Rough figures, taken from calculations and perturbed at random.

Here the segregation energy (from the interior of In0.5Ga0.5P) for Bi in place of As or P at the interface of In0.5Ga0.5P on GaAs(001) (1.56×10¹⁴ per cm²) is given by approximate DFT-r2SCAN as about -0.2 eV.
Within approximate r2SCAN+rVV10 with HSE06 band edges, the hole barrier from the lower sheet into the upper for a bilayer with PtSTe on top of Mo₀.₇₅W₀.₂₅Se₂ (remark: this method failed a lab check: barrier for holes) comes to -0.4 eV.
For Mg on Hf's site next to Sr on Hf's site in monoclinic HfO2 (P21/c) (remark: the host may rearrange around Mg_Hf–Sr_Hf(0); the host may rearrange around Sr_Hf(0)), approximate DFT-HSE06 gives the binding energy (positive if they attract) (between neutral defects) as 1.48 eV.
Density functional theory with approximate DFT-r2SCAN puts the shift of the band offsets (AlAs less GaAs) for B substituting for Al or Ga at the AlAs/GaAs(001) interface (0.78×10¹⁴ cm⁻²) at -0.02 eV.
Entry for substitutional Sr on the Hf site complexed with substitutional Mg on the Hf site (Sr_Hf–Mg_Hf) in monoclinic ordered Hf₀.₅Zr₀.₅O₂ (Pc, ordered alloy): approximate DFT-HSE06 binding energy (positive if they attract) (Fermi level at mid-gap) = about -0.3 eV.
Within the approximate DFT-r2SCAN approximation, the segregation energy at the deepest site for the W impurity in Cu at T = 400 K takes the value -0.64 eV.
Turning to substitutional Sr on the Hf site complexed with substitutional La on the Hf site (Sr_Hf–La_Hf) in monoclinic hafnium dioxide (remark: the host may rearrange around La_Hf–Sr_Hf(0); the host may rearrange around La_Hf–Sr_Hf(-1)), the approximate DFT-HSE06 transition level above valence band (0/-1) amounts to about 0.91 eV.
The approximate DFT-HSE06 result for the binding energy (positive if they attract) (between neutral defects) of substitutional Se on the As site complexed with substitutional S on the As site (Se_As–S_As) in GaAs (gallium(III) arsenide) (remark: the host may rearrange around S_As–Se_As(0)) is about -0.26 eV.
